## AlxGa1−xSb (x = 0.9375)/In0.375Al0.625As0.6875Sb0.3125 heterojunction, strained to InP (001)
ML-HSE06 + spin-orbit coupling results
remark: this method failed a lab check
electron barrier from Al0.9375Ga0.0625Sb into In0.375Al0.625As0.6875Sb0.3125: -0.11 eV

## InxGa1−xAs (x = 0.25)/In0.25Al0.4375Ga0.3125As0.5P0.5 heterojunction, strained to InP (001)
ML-HSE06 + spin-orbit coupling results
remark: this method failed a lab check
electron barrier from In0.25Ga0.75As into In0.25Al0.4375Ga0.3125As0.5P0.5: 0.62 eV

## AlxGa1−xSb (x = 0.625)/In0.3125Al0.6875As0.25Sb0.75 heterojunction, strained to Al0.0625Ga0.9375Sb (001)
ML-HSE06 + spin-orbit coupling results
remark: this method failed a lab check
electron barrier from Al0.625Ga0.375Sb into In0.3125Al0.6875As0.25Sb0.75: -0.11 eV

## Al0.125Ga0.875P0.375Sb0.625/ZnS1−xSex (x = 0.75) heterojunction, strained to InAs (110)
ML-HSE06 + spin-orbit coupling results
remark: this method failed a lab check
electron barrier from Al0.125Ga0.875P0.375Sb0.625 into ZnS0.25Se0.75: -0.30 eV

## AlxGa1−xSb (x = 0.4375)/CdS0.625Se0.3125Te0.0625 heterojunction, strained to Zn0.25Cd0.75Se (001)
ML-HSE06 + spin-orbit coupling results
remark: this method failed a lab check
electron barrier from Al0.4375Ga0.5625Sb into CdS0.625Se0.3125Te0.0625: -1.03 eV

## Ge/In0.875Ga0.125As0.375P0.625 on Zn0.75Cd0.25Se(001)
ML-HSE06 + spin-orbit coupling results
remark: this method failed a lab check
electron barrier from Ge into In0.875Ga0.125As0.375P0.625: -0.12 eV

## AlxGa1−xN (x = 0.3125)/In0.1875Al0.375Ga0.4375N heterojunction, strained to GaN (0001)
ML-HSE06 + spin-orbit coupling results
remark: this method failed a lab check
electron barrier from Al0.3125Ga0.6875N into In0.1875Al0.375Ga0.4375N: -0.47 eV

## AlSb/Al0.375Ga0.625As0.0625Sb0.9375 heterojunction, strained to GaSb (001)
ML-HSE06 + spin-orbit coupling results
remark: this method failed a lab check
electron barrier from AlSb into Al0.375Ga0.625As0.0625Sb0.9375: -0.18 eV